Estimates from a network trained on simulations for materials that may not exist:

When AlHf$_3$C$_2$ in P6$_3$/mmc, No. 194 is calculated with ML-r²SCAN (remark: without LO-TO splitting), the highest zone-center phonon frequency is 627 cm⁻¹.

When Th$_2$Ba$_{11}$SO$_{18}$ in P1, No. 1 is calculated with ML-r²SCAN (remark: without LO-TO splitting), the highest zone-center phonon frequency is 757 cm⁻¹.

We ran ML-r²SCAN+rVV10 on ZnBeSe$_2$ in P3m1, No. 156 (remark: without LO-TO splitting) and found that its highest zone-center phonon frequency is 518 cm⁻¹.

When CdGaCsTe$_3$ in Cmcm, No. 63 is calculated with ML-r²SCAN+rVV10 (remark: without LO-TO splitting), the highest zone-center phonon frequency is 217 cm⁻¹.

We ran ML-r²SCAN+U+rVV10 on tripotassium nonachloroditungstate in P6$_3$/mmc, No. 194 (remark: without LO-TO splitting) and found that its highest zone-center phonon frequency is 343 cm⁻¹.

We ran ML-r²SCAN on Al$_5$GeO$_2$N$_5$ in P6$_3$mc, No. 186 (remark: without LO-TO splitting) and found that its highest zone-center phonon frequency is 873 cm⁻¹.

When Nb$_2$Ba$_2$O$_7$ in Pna2$_1$, No. 33 is calculated with ML-r²SCAN (remark: without LO-TO splitting), the highest zone-center phonon frequency is 871 cm⁻¹.

When Br$_2$Ni$_2$Sn in P4/mbm, No. 127 is calculated with ML-r²SCAN (remark: without LO-TO splitting), the highest zone-center phonon frequency is 251 cm⁻¹.

When MgNa$_4$F$_6$ in R$\bar{3}$c, No. 167 is calculated with ML-r²SCAN+rVV10 (remark: without LO-TO splitting), the highest zone-center phonon frequency is 500 cm⁻¹.

We ran ML-HSE on NbTaB$_2$O$_8$ in P1, No. 1 (remark: without LO-TO splitting) and found that its highest zone-center phonon frequency is 1177 cm⁻¹.

We ran ML-r²SCAN on Zn4P6N12O in I-43m (remark: without LO-TO splitting) and found that its highest zone-center phonon frequency is 1157 cm⁻¹.

We ran ML-r²SCAN on Co$_4$Ti$_2$HfSb$_4$ in I$\bar{4}$2m, No. 121 (remark: without LO-TO splitting) and found that its highest zone-center phonon frequency is 283 cm⁻¹.

We ran ML-r²SCAN+rVV10 on CrTb$_3$Se$_6$ in Pnnm, No. 58 (remark: without LO-TO splitting) and found that its highest zone-center phonon frequency is 285 cm⁻¹.

When CeNa$_2$AsSe$_4$ in P2$_1$/m, No. 11 is calculated with ML-r²SCAN (remark: without LO-TO splitting), the highest zone-center phonon frequency is 221 cm⁻¹.

We ran ML-r²SCAN+rVV10 on MoSn$_3$Se$_2$S$_6$ in P1, No. 1 (remark: without LO-TO splitting) and found that its highest zone-center phonon frequency is 351 cm⁻¹.

We ran ML-r²SCAN+rVV10 on VNb$_4$BaTe$_5$ in Pmmm, No. 47 (remark: without LO-TO splitting) and found that its highest zone-center phonon frequency is 278 cm⁻¹.

When ScTcO5 in I-4 is calculated with ML-PBE0 (remark: without LO-TO splitting), the highest zone-center phonon frequency is 994 cm⁻¹.

We ran ML-r²SCAN on ZnCo$_5$B$_2$ in P$\bar{3}$, No. 147 (remark: without LO-TO splitting) and found that its highest zone-center phonon frequency is 646 cm⁻¹.

We ran ML-r²SCAN+U+rVV10 on MoV$_{12}$Mn$_3$Ra$_2$O$_{19}$ in P$\bar{1}$, No. 2 (remark: without LO-TO splitting) and found that its highest zone-center phonon frequency is 619 cm⁻¹.

When Cu2PO4 in I4/mmm is calculated with ML-r²SCAN (remark: without LO-TO splitting), the highest zone-center phonon frequency is 1067 cm⁻¹.

When Mn2CrBi4O12 in P1 is calculated with ML-r²SCAN+U (remark: without LO-TO splitting), the highest zone-center phonon frequency is 721 cm⁻¹.

When Be$_3$CdTe$_4$ in I$\bar{4}$2m, No. 121 is calculated with ML-r²SCAN (remark: without LO-TO splitting), the highest zone-center phonon frequency is 493 cm⁻¹.

When VGa$_7$Cu$_8$O$_{16}$ in C2/m, No. 12 is calculated with ML-r²SCAN (remark: without LO-TO splitting), the highest zone-center phonon frequency is 735 cm⁻¹.

We ran ML-r²SCAN on Al$_2$FeSe$_4$ in I$\bar{4}$, No. 82 (remark: without LO-TO splitting) and found that its highest zone-center phonon frequency is 371 cm⁻¹.